Machine-learning estimates, not calculations

According to surrogate HSE06, Lu in place of one Hf atom next to substitutional W on the Hf sublattice in polar orthorhombic HfO2 has a neutral-state association energy of 3.15 eV. According to ML-estimated HSE06, the nearest-neighbour pair of Hf at a site normally held by Ga and the Sr_Ga substitutional defect in monoclinic Ga2O3 has a E_B (neutral) of 3.8 eV. At the ML-predicted HSE06 level, N substituting for O adjacent to one In atom in place of a host Y atom in cubic Y2O3 shows a E_B (neutral) of 0.41 eV. According to surrogate HSE06, Sn at a site normally held by Al next to substitutional C on the O site in alpha-Al2O3 (R-3c) has a binding energy (positive if they attract) (C_O(+3) + Sn_Al(+1) → C_O–Sn_Al(+4)) of -0.86 eV. According to ML-HSE06, Ba migration by the interstitial mechanism in Si2N2O (Cmc21) (orthorhombic, charge +2) has an activation energy for migration of 1.3 eV. At the ML-HSE06 level, carbon replacing a sulfur atom paired with scandium replacing a tungsten atom in 2H-WS2 (P63/mmc) shows a neutral-state association energy of 0.59 eV. At the ML-HSE06 level, Na in place of one Ga atom beside Hf in place of one In atom in crystalline InGaZnO4, with Ga and Zn ordered in rows (remark: shallow levels aren't counted) shows a charge transition level (0/-1) below the conduction band minimum of 2.23 eV. According to ML-predicted HSE06, substitutional Zn on the B sublattice beside Fe at a B site in BN (F-43m) (remark: shallow levels aren't counted) has a depth of the +1/0 level below the CBM of 5 eV. According to ML-estimated DFT-HSE06, migration of the vanadium interstitial in garnet Y3Al5O12 (+5 charge state) has a migration barrier of 1.38 eV. According to ML-estimated HSE06, one N atom in an interstitial position as a nearest neighbour of the C-on-In substitution in bixbyite In2O3 (Ia-3) has an energy gain upon C_In(+2) + N_i(+2) → C_In–N_i(+4) of 1.41 eV. At the ML-predicted r2SCAN level, diffusing Ta interstitials carrying total charge +5 in YOF (R-3m) (rhombohedral) shows a migration energy of 2.65 eV. According to estimated HSE06, a complex of the Li_Al substitutional defect and Ta substituting for Al at nearest-neighbour separation in wurtzite AlN (remark: shallow levels aren't counted) has a position of the -1/-2 level above the VBM of 5.42 eV. According to ML-HSE06, substitutional Sc on the Ga site with interstitial F as its nearest neighbour in zinc-blende GaP (F-43m) has a pair binding energy (Sc_Ga(0) + F_i(-1) → Sc_Ga–F_i(-1)) of 0.46 eV. According to ML-estimated HSE06, a nearest-neighbor pair of a Te_Si substitution and B on the Si site in 4H-SiC (remark: shallow levels aren't counted) has a 0/-1 ionization level above the VBM of 2.68 eV. According to ML-predicted HSE06, a nearest-neighbor pair of a H_i interstitial and a Zn atom occupying a Ti site in rutile TiO2 (P42/mnm) has a fixed-charge binding energy for Zn_Ti(-2) + H_i(+1) → Zn_Ti–H_i(-1) of 0.28 eV. At the ML-predicted HSE06 level, Zr substituting for Si as a nearest neighbour of As occupying one O site in α-quartz SiO2 shows a binding energy of the complex formed via As_O(+2) + Zr_Si(0) → As_O–Zr_Si(+2) of 1.83 eV. According to ML-predicted HSE06, Na at a site normally held by Zn next to Hf at a site normally held by Zn in wurtzite ZnO has a neutral-state association energy of 3.59 eV. At the surrogate HSE06 level, a single Li interstitial as a nearest neighbour of Sr substituting for C in diamond (C) shows a binding energy (positive if they attract) (Sr_C(-2) + Li_i(+1) → Sr_C–Li_i(-1)) of 4.43 eV. At the ML-estimated HSE06 level, Au migration by the interstitial mechanism in GaSb (F-43m) (zinc-blende, charge +1) shows a diffusion barrier of 0.3 eV. At the ML-predicted HSE06 level, the Li interstitial in the first coordination shell of substitutional As on the Si site in Si-I (remark: shallow levels aren't counted) shows a CBM-referenced depth of ε(+2/0) of 0.25 eV. At the ML-HSE06 level, a H_i interstitial beside Li replacing a Ge atom in SiGe, ordered as zinc blende (the real alloy is random) shows a binding energy (positive if they attract) (between neutral defects) of 2.15 eV. At the surrogate HSE06 level, W substituting for Ge directly beside an extra F atom between lattice sites in germanium shows a binding energy associated with W_Ge(+1) + F_i(-1) → W_Ge–F_i(0) of 0.61 eV. At the estimated r2SCAN level, Fe on interstitial sites in the 0 charge state in Cu2O (Pn-3m) (cuprite) shows a rate-limiting migration barrier of 0.48 eV. According to surrogate HSE06, Ta on interstitial sites, q = +3 in GaAs (zinc-blende) has a hopping barrier for long-range diffusion of 1.82 eV.